Crystal & Space group & Functional & Bulk modulus divided by modulus of rigidity \\
\hline
PtPdCu$_{8}$MgCa & #156 & ML-DFT (r2SCAN) & 2.67 \\
Pd$_{3}$RhSr$_{2}$Ge$_{4}$ & #115 & ML-DFT (r2SCAN) & 2.98 \\
Zr$_{3}$Mg$_{2}$N$_{5}$ & #194 & ML-DFT (r2SCAN) & 1.51 \\
Rb3V3O8 & P-3m1 & ML-r2SCAN+U & 1.81 \\
Li3Sc3ThS8 & P21 & ML-DFT (r2SCAN) & 1.72 \\
PdHgLa$_{4}$Ca$_{2}$O$_{7}$ & #12 & ML-DFT (r2SCAN) & 2.61 \\
Au$_{2}$IrPdSr$_{8}$ & #10 & ML-DFT (r2SCAN) & 2.20 \\
TbMn6Sb6 & P6/mmm & ML-DFT (r2SCAN) & 1.32 \\
AlTiCu$_{2}$ & #225 & ML-DFT (r2SCAN) & 2.24 \\
BiSbAs$_{6}$P$_{12}$ & #7 & ML-r2SCAN+rVV10 & 1.32 \\
MgCl2·H2O & Pnma & ML-r2SCAN+rVV10 & 1.88 \\
AlCu$_{2}$Y$_{2}$ & #65 & ML-DFT (r2SCAN) & 2.55 \\
PdRuNb$_{6}$ & #200 & ML-DFT (r2SCAN) & 2.34 \\
Nb$_{2}$InBa$_{3}$O$_{9}$ & #164 & ML-r2SCAN+U & 1.96 \\
Ca2CuPd & R3m & ML-r2SCAN+rVV10 & 2.26 \\
InZnBa$_{2}$ & #139 & ML-DFT (r2SCAN) & 1.55 \\
GaMn$_{2}$Si & #163 & ML-DFT (r2SCAN) & 1.47 \\
C8H16NaN8Pt & P-1 & ML-r2SCAN+rVV10 & 2.49 \\
Al$_{2}$Pd$_{3}$Zr$_{3}$ & #11 & ML-DFT (r2SCAN) & 3.52 \\
BaTeRu$_{3}$ & #107 & ML-DFT (r2SCAN) & 2.19 \\
BaI2 & P21 & ML-r2SCAN+rVV10 & 2.37 \\
Y2Ti2O5S2 & I4/mmm & ML-DFT (r2SCAN) & 2.18 \\
La$_{6}$GeIn$_{2}$Te$_{3}$ & #12 & ML-r2SCAN+rVV10 & 1.96 \\
V2Al & Fmmm & ML-DFT (r2SCAN) & 1.65 \\